Surrogate-model predictions

cubic MgAl2O4(100) covered by cubic TiN(100) / ML-r2SCAN+rVV10 (remark: this method failed a lab check: work of separation) / work of separation: 1.9 J/m²
cubic Fe4N(100) covered by hexagonal Ta2AlC(0001) / ML-r2SCAN+rVV10 / work of separation: 5.4 J/m²
cubic MgSe2(110) covered by cubic CuCl(110) / ML-r2SCAN+rVV10 / work of separation: 0.8 J/m²
rhombohedral MoS2(0001) covered by cubic AgCl(110) / ML-r2SCAN+rVV10 / work of separation: 0.4 J/m²